Estimates for ideal, clean interfaces

| Compound | Method | Remark | Result |
|---|---|---|---|
| cubic YPd₃(111)/tetragonal Ba₃In₂O₆(001) interface | estimated r2SCAN+rVV10 | this method failed a lab check: work of separation | ideal work of separation (W_sep) 1.41 J m⁻² |
| R-3c Ni3C(11-23) on Cmcm TiSi2(010) | estimated r2SCAN+rVV10 | - | ideal work of separation (W_sep) 4.63 J m⁻² |
| IrO₂(100) with a K(110) overlayer | estimated r2SCAN+rVV10 | this method has passed no lab check, and failed one on pairs that react | separation work 2.23 J m⁻² |
| hexagonal Zr(0001)/hexagonal Cr₂AlC(0001) interface | estimated r2SCAN+rVV10 | - | ideal work of separation (W_sep) 4.58 J m⁻² |
| tetragonal HfH₂(112)/tetragonal ZnCN₂(110) interface | estimated r2SCAN+rVV10 | this method failed a lab check: work of separation | ideal work of separation (W_sep) 1.29 J m⁻² |
| K-terminated KMgF₃(001) with a Bi(0001) overlayer | estimated r2SCAN+rVV10 | this method failed a lab check: a work of adhesion's change between two substrates | separation work 0.18 J m⁻² |
| L12 NbRh₃(100)/cubic Laves phase HfMo₂(111) interface | estimated r2SCAN+rVV10 | - | ideal work of separation (W_sep) 5.58 J m⁻² |
| C2/m Pt3Si(10-1) on P-6m2 MoP(0001) | estimated r2SCAN+rVV10 | - | ideal work of separation (W_sep) 4.4 J m⁻² |
| P42/mnm TaO2(100) on Pnma NiSi(001) | estimated r2SCAN+rVV10 | - | ideal work of separation (W_sep) 1.42 J m⁻² |
| hexagonal Hf(101̄1)/matlockite-type PbBrF(001) interface | estimated r2SCAN+rVV10 | this method failed a lab check: work of separation | ideal work of separation (W_sep) 1.55 J m⁻² |
| rhombohedral AgScO₂(0001)/orthorhombic Au₂O₃(100) interface | estimated r2SCAN+rVV10 | - | ideal work of separation (W_sep) 1.92 J m⁻² |
| fcc Cu(111)/trigonal Pd₃P₂S₈(0001) interface | estimated r2SCAN+rVV10 | this method failed a lab check: work of separation | ideal work of separation (W_sep) 0.57 J m⁻² |
| cubic LaPd₃(111)/face-centered cubic Ag(111) interface | estimated r2SCAN+rVV10 | - | ideal work of separation (W_sep) 2.37 J m⁻² |
| cubic Sc₃InN(100)/tetragonal PdHg(101) interface | estimated r2SCAN+rVV10 | - | ideal work of separation (W_sep) 2.53 J m⁻² |
| cubic ScS(100)/tetragonal In₂S₃(001) interface | estimated r2SCAN+rVV10 | this method failed a lab check: work of separation | ideal work of separation (W_sep) 1.25 J m⁻² |
| tetragonal Co₂B(211)/tetragonal CuMnAs(001) interface | estimated r2SCAN+rVV10 | - | ideal work of separation (W_sep) 3.56 J m⁻² |
| tetragonal CrO₂(110)/trigonal Mg₃Sb₂(101̄1) interface | estimated r2SCAN+rVV10 | this method failed a lab check: work of separation | ideal work of separation (W_sep) 1.24 J m⁻² |
| Ti₂N(101) with a Nb(110) overlayer | estimated r2SCAN+rVV10 | this method has passed no lab check, and failed one on pairs that react | separation work 3.63 J m⁻² |
| tetragonal NbPd₃(101)/β-Mg₂Si(111) interface | estimated r2SCAN+rVV10 | this method failed a lab check: work of separation | ideal work of separation (W_sep) 2.67 J m⁻² |
| tetragonal InBi(001)/hexagonal V₂AlC(0001) interface | estimated r2SCAN+rVV10 | - | ideal work of separation (W_sep) 1.93 J m⁻² |
| Pnma IrSi(010) on Pm-3m VIr3(110) | estimated r2SCAN+rVV10 | - | ideal work of separation (W_sep) 4.44 J m⁻² |
| tetragonal Cu₂ZnSiTe₄(110)/sulvanite-type Cu₃TaTe₄(110) interface | estimated r2SCAN+rVV10 | - | ideal work of separation (W_sep) 0.58 J m⁻² |
| tetragonal Ta₂Ni(101)/cubic CdS(110) interface | estimated r2SCAN+rVV10 | this method failed a lab check: work of separation | ideal work of separation (W_sep) 2.44 J m⁻² |
| orthorhombic V₂MoO₈(010)/cubic Cu₃TaSe₄(110) interface | estimated r2SCAN+rVV10 | - | ideal work of separation (W_sep) 0.62 J m⁻² |
| tetragonal CoPt(100)/hexagonal Cd(0001) interface | estimated r2SCAN+rVV10 | - | ideal work of separation (W_sep) 2.65 J m⁻² |
| hexagonal BaAg₅(0001)/tetragonal Nb₃Si(110) interface | estimated r2SCAN+rVV10 | - | ideal work of separation (W_sep) 2.68 J m⁻² |
| cubic NiMnSb(100)/cubic CdSe(110) interface | estimated r2SCAN+rVV10 | this method failed a lab check: work of separation | ideal work of separation (W_sep) 1.33 J m⁻² |
| CsCl-type PrMg(100)/orthorhombic perovskite SrNbO₃(010) interface | estimated r2SCAN+rVV10 | - | ideal work of separation (W_sep) 2.79 J m⁻² |
| anti-K2NiF4-type Ca₄Bi₂O(001)/orthorhombic SrCaSi(100) interface | estimated r2SCAN+rVV10 | - | ideal work of separation (W_sep) 0.86 J m⁻² |
| TiB(101) with a Ga(010) overlayer | estimated r2SCAN+rVV10 | this method has passed no lab check, and failed one on pairs that react | separation work 2.93 J m⁻² |
| cubic Co₂MnSi(110)/tetragonal MoSi₂(110) interface | estimated r2SCAN+rVV10 | - | ideal work of separation (W_sep) 3.98 J m⁻² |
| anti-ThCr2Si2-type Gd₂BiO₂(103)/rhombohedral GeTe(112̄0) interface | estimated r2SCAN+rVV10 | this method failed a lab check: work of separation | ideal work of separation (W_sep) 0.73 J m⁻² |